Values estimated by a neural network

When Cs2Mn(SO4)F3 (P2_1/c, no. 14) is calculated with ML-r²SCAN+U shifted to the HSE06 gap, the birefringence at 589 nm is 0.058.
We ran ML-r²SCAN shifted to the HSE06 gap on NdRuO4 (P2/c, no. 13) and found that its birefringence at 589 nm is 0.39.
When CaHf2(PO4)2 (C2/m, no. 12) is calculated with ML-r²SCAN+U shifted to the HSE06 gap, the birefringence at 589 nm is 0.093.
When HfSnO4 (Pmn2_1, no. 31) is calculated with ML-r²SCAN shifted to the HSE06 gap, the birefringence at 589 nm is 0.087.
We ran ML-r²SCAN+rVV10 shifted to the HSE06 gap on Cs2LiRuBr6 (P-3m1, no. 164) and found that its birefringence at 589 nm is 0.080.
When Tl2Sr(CO3)2 (R-3m, no. 166) is calculated with ML-r²SCAN shifted to the HSE06 gap, the birefringence at 589 nm is 0.219.
When Fe23O32 (Cm, no. 8) is calculated with ML-r²SCAN+U shifted to the HSE06 gap, the birefringence at 589 nm is 0.26.
When CoHfWO6 (P4_2nm, no. 102) is calculated with ML-r²SCAN+U shifted to the HSE06 gap, the birefringence at 589 nm is 0.084.
When RbOH (P2_1, no. 4) is calculated with ML-r²SCAN+rVV10 shifted to the HSE06 gap, the birefringence at 589 nm is 0.0142.
We ran ML-r²SCAN+U shifted to the HSE06 gap on GaTiMo(PO4)3 (R3c, no. 161) and found that its birefringence at 589 nm is 0.142.
When Rb2BaCaF6 (P2_1/c, no. 14) is calculated with ML-r²SCAN shifted to the HSE06 gap, the birefringence at 589 nm is 0.0022.
We ran ML-r²SCAN+rVV10 shifted to the HSE06 gap on LiTl2SbTe4 (I-4, no. 82) and found that its birefringence at 589 nm is 0.48.
We ran ML-r²SCAN shifted to the HSE06 gap + spin-orbit coupling on KTlCoBr4 (P2_1/m, no. 11) and found that its birefringence at 589 nm is 0.047.
When Ge14H10BrF3 (Cc) is calculated with ML-r²SCAN+rVV10 shifted to the HSE06 gap, the birefringence at 589 nm is 0.39.
We ran ML-r²SCAN shifted to the HSE06 gap on Nd3NiScS7 (P6_3, no. 173) and found that its birefringence at 589 nm is 0.062.
When C3H7PO7Zn (P212121) is calculated with ML-r²SCAN+rVV10 shifted to the HSE06 gap, the birefringence at 589 nm is 0.036.
When Na4Ag2SbN (Amm2, no. 38) is calculated with ML-r²SCAN shifted to the HSE06 gap, the birefringence at 589 nm is 1.63.
When CrSnO(BO3) (Pnma, no. 62) is calculated with ML-r²SCAN+U shifted to the HSE06 gap, the birefringence at 589 nm is 0.143.
We ran ML-r²SCAN+rVV10 shifted to the HSE06 gap on Si6IBrO12 (P2_1/c, no. 14) and found that its birefringence at 589 nm is 0.095.
When AuSc2IrO8 (F222, no. 22) is calculated with ML-r²SCAN shifted to the HSE06 gap, the birefringence at 589 nm is 0.99.
We ran ML-r²SCAN+rVV10 shifted to the HSE06 gap on ZnIn2Ge6Se10S2 (C2) and found that its birefringence at 589 nm is 0.34.
We ran ML-r²SCAN+rVV10 shifted to the HSE06 gap on NaLi2AsS4 (P4bm) and found that its birefringence at 589 nm is 0.057.
We ran ML-r²SCAN+U shifted to the HSE06 gap on TcGeWO6 (Cm, no. 8) and found that its birefringence at 589 nm is 0.59.
We ran ML-r²SCAN+U shifted to the HSE06 gap on Mn12Sn3GeW4O32 (P-4, no. 81) and found that its birefringence at 589 nm is 0.041.
We ran ML-r²SCAN+U shifted to the HSE06 gap on Mn2GaCrO6 (P1, no. 1) and found that its birefringence at 589 nm is 0.35.
We ran ML-r²SCAN+rVV10 shifted to the HSE06 gap on B14H16N2S (P-1, no. 2) and found that its birefringence at 589 nm is 0.172.
When ScNbNi2Sn2 (R3m, no. 160) is calculated with ML-r²SCAN shifted to the HSE06 gap, the birefringence at 589 nm is 0.230.
We ran ML-r²SCAN+U shifted to the HSE06 gap on CdSn2F6 (C2/c, no. 15) and found that its birefringence at 589 nm is 0.054.
When RbAs5 (Pmc2_1, no. 26) is calculated with ML-r²SCAN+rVV10 shifted to the HSE06 gap, the birefringence at 589 nm is 0.88.
When Ca8Cu2Ru2O13 (C2/m, no. 12) is calculated with ML-r²SCAN+U shifted to the HSE06 gap, the birefringence at 589 nm is 0.45.
We ran ML-r²SCAN+rVV10 shifted to the HSE06 gap on Cu2Ag4IBr4Cl (C2, no. 5) and found that its birefringence at 589 nm is 0.089.
When ErAgP2Te6 (P-31c, no. 163) is calculated with ML-r²SCAN+rVV10 shifted to the HSE06 gap, the birefringence at 589 nm is 0.81.